Approximate values: calculated results with some random noise added.

Approximate DFT (r2SCAN) | a (10-15) GB in Ru with S substituting for Ru at the site of large Voronoi volume | average segregation energy per defect | -1.45 eV
For the Be-for-Ga or Be-for-In substitution at the heterointerface of In<sub>0.25</sub>Ga<sub>0.75</sub>As on (001)-oriented GaAs (impurity sheet density 1.56×10¹⁴ cm⁻²), the approximate hybrid DFT (HSE06) segregation energy from bulk GaAs is -0.09 eV.
For the site energy when replacing germanium in the interior of Si<sub>0.5</sub>Ge<sub>0.5</sub>, with the main interface site taken as zero of substitutional Te on Ge or Si sites at the Si<sub>0.5</sub>Ge<sub>0.5</sub>/Ge(001) interface (impurity sheet density 1.55×10¹⁴ cm⁻²) (remark: the alloy is an ordered stand-in), approximate hybrid DFT (HSE06) yields 0.0 eV.
Our approximate DFT (r2SCAN) estimate of the highest transition state energy for dopant hopping for diffusion of Si-site N via Si vacancies in silicon carbide (P6<sub>3</sub>mc, No. 186, 4H, +1 charge state) (remark: In r2SCAN a form with the empty site further from the guest, or the host further rearranged, lies up to 0.9 eV below the lowest compact form; In r2SCAN the search met a form with two or more host atoms on other elements' sites, 7.3 eV under the path's top; The program warned of excitonic_instability at the lowest form or on the highest hop, so an electronic state may not be the lowest; At the highest saddle the closed shell isn't the lowest electronic state) is 6.02 eV.
